Q: What does ML-DFT-r2SCAN give for BaPd4Be4 (space group P42/n)?
A: The interband ε2 (1.5 eV) is 18.8.

Q: What does ML-DFT-r2SCAN give for LiTiNiTe2 (space group P4/nmm)?
A: The interband ε2 (1.5 eV) is 9.2.

Task: estimate the ML-DFT-r2SCAN result for Mo2Nb3B6 (space group Cmmm).
Answer: interband ε2 (1.5 eV) 25.0

Task: estimate the ML-DFT-r2SCAN result for NiBi2P6Pd3 (space group C2/c).
Answer: interband ε2 (1.5 eV) 25.8

Task: estimate the ML-DFT-r2SCAN result for V12IrAl3 (space group Pmmm).
Answer: interband ε2 (1.5 eV) 42.1

Task: estimate the ML-DFT-r2SCAN result for In5Ir (space group Cmmm).
Answer: interband ε2 (1.5 eV) 29.9

Task: estimate the ML-DFT-r2SCAN result for MnZn14 (space group P42/mnm).
Answer: interband ε2 (1.5 eV) 52.3

Task: estimate the ML-DFT-r2SCAN result for PtCa3Ga (space group Cmcm).
Answer: interband ε2 (1.5 eV) 16.8